Task: estimate the ML-r2SCAN+rVV10 result for two-layer HfSiTe (remark: this method failed a lab check).
Answer: work of separation 0.442 J/m²

Task: estimate the ML-r2SCAN+rVV10 result for two-layer MgB$_2$Se$_6$ (remark: this method failed a lab check).
Answer: work of separation 0.264 J/m²

Task: estimate the ML-r2SCAN+rVV10 result for two-layer TaPtTe$_5$ (remark: this method failed a lab check).
Answer: work of separation 0.348 J/m²

Q: What does ML-r2SCAN+rVV10 give for two-layer Sb$_3$AgTe$_6$ (remark: this method failed a lab check)?
A: The work of separation is 0.371 J/m².

Q: What does ML-r2SCAN+rVV10 give for two-layer NbTcSe$_4$ (remark: this method failed a lab check)?
A: The work of separation is 0.355 J/m².

Task: estimate the ML-r2SCAN+rVV10 result for two-layer ZrTeS$_4$ (remark: this method failed a lab check).
Answer: work of separation 0.254 J/m²

Task: estimate the ML-r2SCAN+rVV10 result for two-layer Sb$_2$Se$_2$S (remark: this method failed a lab check).
Answer: work of separation 0.297 J/m²

Q: What does ML-r2SCAN+rVV10 give for two-layer Sb$_2$S$_2$Se (remark: this method failed a lab check)?
A: The work of separation is 0.297 J/m².

Q: What does ML-r2SCAN+rVV10 give for two-layer NbRuS$_4$ (remark: this method failed a lab check)?
A: The work of separation is 0.373 J/m².

Q: What does ML-r2SCAN+rVV10 give for two-layer CuF(OH) (remark: this method failed a lab check)?
A: The work of separation is 0.862 J/m².

Task: estimate the ML-r2SCAN+rVV10 result for two-layer ZrPbS (remark: this method failed a lab check).
Answer: work of separation 0.424 J/m²

Task: estimate the ML-r2SCAN+rVV10 result for two-layer Nb$_2$TiTe$_6$ (remark: this method failed a lab check).
Answer: work of separation 0.374 J/m²

Q: What does ML-r2SCAN+rVV10 give for two-layer Ca$_2$CuO$_2$Br$_2$ (remark: this method failed a lab check)?
A: The work of separation is 0.274 J/m².

Task: estimate the ML-r2SCAN+rVV10 result for two-layer RhPS$_3$ (remark: this method failed a lab check).
Answer: work of separation 0.307 J/m²

Q: What does ML-r2SCAN+rVV10 give for two-layer Tl$_2$S$_5$ (remark: this method failed a lab check)?
A: The work of separation is 0.365 J/m².

Q: What does ML-r2SCAN+rVV10 give for two-layer SiS$_2$ (remark: this method failed a lab check)?
A: The work of separation is 0.232 J/m².

Q: What does ML-r2SCAN+rVV10 give for two-layer TcO$_3$F (remark: this method failed a lab check)?
A: The work of separation is 0.277 J/m².

Task: estimate the ML-r2SCAN+rVV10 result for bilayer ZrTeSe (remark: this method failed a lab check).
Answer: work of separation 0.295 J/m²

Task: estimate the ML-r2SCAN+rVV10 result for two-layer IrS$_2$ (remark: this method failed a lab check).
Answer: work of separation 0.558 J/m²

Q: What does ML-r2SCAN+rVV10 give for bilayer CuCrSb2Se6 (remark: this method failed a lab check)?
A: The work of separation is 0.344 J/m².

Task: estimate the ML-r2SCAN+rVV10 result for two-layer AcTe$_2$Br$_2$ (remark: this method failed a lab check).
Answer: work of separation 0.258 J/m²

Q: What does ML-r2SCAN+rVV10 give for bilayer HgCdAsBr (remark: this method failed a lab check)?
A: The work of separation is 0.356 J/m².

Q: What does ML-r2SCAN+rVV10 give for two-layer CaGa$_2$N$_2$H$_{10}$ (remark: this method failed a lab check)?
A: The work of separation is 0.303 J/m².

Task: estimate the ML-r2SCAN+rVV10 result for two-layer Cr$_2$Se$_2$S (remark: this method failed a lab check).
Answer: work of separation 0.346 J/m²